Calculated results with some random noise added

Compound & Space group & System & Method & Remark & Result \\
\hline
CaF2 (calcium fluoride) & Fm-3m, cubic & V_Ca-mediated Mg_Ca diffusion, fluorite-type, doubly negative & approximate DFT (r2SCAN) & - & three-dimensional migration energy 1.96 eV \\
monoclinic hafnium dioxide & - & H_i-Sn_Hf pair & approximate hybrid DFT (HSE06) & - & pair binding energy for Sn_Hf^{×} + H_i′ → (Sn_Hf–H_i)′ (positive if bound) 0.56 eV \\
cubic yttrium(III) oxide & - & Si_Y-Ca_Y pair & approximate hybrid DFT (HSE06) & - & pair binding energy for Ca_Y′ + Si_Y^{•} → (Ca_Y–Si_Y)^{×} (positive if bound) 0.26 eV \\
β-Si3N4 & P63/m & C on Si's site next to Hf on Si's site & approximate hybrid DFT (HSE06) & - & pair binding energy for C_Si′′ + Hf_Si′ → (C_Si–Hf_Si)′′′ (positive if bound) 1.65 eV \\
α-Al2O3 & R-3c & C on Al's site next to interstitial O & approximate hybrid DFT (HSE06) & C_Al–O_i(-7) is lower with its parts further apart; the host may rearrange around C_Al–O_i(-7); some electrons of C_Al–O_i(-7) may be the host's own; C_Al–O_i(-7) may not be converged; the host may rearrange around C_Al(-3) & pair binding energy for C_Al′′′ + O_i′′ + 2 e⁻ → (C_Al–O_i)′′′′′′′ (positive if bound) 1.1 eV \\
hafnon (hafnium orthosilicate) & - & Si_Hf-N_O pair & approximate hybrid DFT (HSE06) & - & pair binding energy for N_O′ + Si_Hf′′ → (N_O–Si_Hf)′′′ (positive if bound) -0.27 eV \\
zinc-blende Si0.5Ge0.5 & F-43m, cubic & O_i-O_i pair, ordered alloy & approximate hybrid DFT (HSE06) & - & pair binding energy for O_i^{×} + O_i^{×} → (O_i–O_i)^{×} (positive if bound) 0.94 eV \\
BN (boron nitride) & F-43m, cubic & V_N-O_N pair & approximate hybrid DFT (HSE06) & O_N–v_N can rearrange into a lower defect & E(2+/0) - E_VBM 3.61 eV \\
SnO2 (stannic oxide) & P42/mnm, tetragonal & sulfur hopping between interstitial positions, rutile, doubly positive & approximate DFT (r2SCAN) & - & barrier to migration in the [0 0 1] direction 1.17 eV \\
α-germanium & - & P_Ge-P_Ge pair & approximate hybrid DFT (HSE06) & - & E(+/0) - E_VBM 0.53 eV \\
bixbyite indium sesquioxide & Ia-3, cubic & Hf_In-C_O pair & approximate hybrid DFT (HSE06) & - & pair binding energy for C_O^{••} + Hf_In^{•} + 3 e⁻ → (C_O–Hf_In)^{×} (positive if bound) -0.64 eV \\
CuAu-type In0.5Ga0.5As & - & H_i-Te_As pair, ordered alloy & approximate hybrid DFT (HSE06) & the host may rearrange around Te_As–H_i(0) & pair binding energy for Fermi level in the middle of the gap (positive if bound) -0.3 eV \\
cubic boron arsenide & - & H_i-H_i pair & approximate hybrid DFT (HSE06) & - & pair binding energy for Fermi level at the valence band maximum (positive if bound) 0.95 eV \\
zinc-blende InP & F-43m & C on P's site next to S on P's site & approximate hybrid DFT (HSE06) & - & pair binding energy for Fermi level at the valence band maximum (positive if bound) 0.26 eV \\
ordered Hf0.5Zr0.5O2 & Pc, monoclinic & V_O, ordered alloy & approximate hybrid DFT (HSE06) & - & E(+/0) - E_VBM 3.58 eV \\
GaN (gallium(III) nitride) & P63mc, hexagonal & V_Ga-mediated Zr_Ga diffusion, wurtzite, doubly negative & approximate DFT (r2SCAN) & - & three-dimensional migration energy 2.49 eV \\
wurtzite AlN & P63mc & Ge on Al's site next to Y on Al's site & approximate hybrid DFT (HSE06) & the host may rearrange around Ge_Al–Y_Al(-1) & pair binding energy for Ge_Al′ + Y_Al^{×} → (Ge_Al–Y_Al)′ (positive if bound) 0.47 eV \\
sinoite (disilicon dinitride oxide) & - & P_Si-F_O pair & approximate hybrid DFT (HSE06) & - & pair binding energy for F_O^{•} + P_Si^{•} → (F_O–P_Si)^{••} (positive if bound) -1.02 eV \\
InGaZnO4 (IGZO) & P2/m, monoclinic & F_i-Li_Zn pair, ordered alloy & approximate hybrid DFT (HSE06) & Li_Zn–F_i can rearrange into a lower defect & E(-/2-) - E_VBM 1.61 eV \\
4H-silicon carbide & - & Sc_Si-O_C pair & approximate hybrid DFT (HSE06) & - & pair binding energy for O_C^{••} + Sc_Si′ → (O_C–Sc_Si)^{•} (positive if bound) 2.68 eV \\
α-quartz silicon dioxide & - & C_O-B_Si pair & approximate hybrid DFT (HSE06) & B_Si–C_O(+3) may not be converged; the host may rearrange around B_Si–C_O(+3) & E(3+/+) - E_VBM 0.93 eV \\
TiO2 (titania) & I41/amd, tetragonal & aluminum hopping between interstitial positions, anatase, triply positive & approximate hybrid DFT (HSE06) & - & three-dimensional migration energy 1.45 eV \\
zinc-blende GaAs & F-43m & Te on As's site next to interstitial H & approximate hybrid DFT (HSE06) & - & E_CBM - E(2+/0) 0.62 eV \\
monoclinic zirconium oxide & P21/c, monoclinic & Ge_Zr-Al_Zr pair & approximate hybrid DFT (HSE06) & - & pair binding energy for neutral pair from neutral constituents (positive if bound) -0.04 eV \\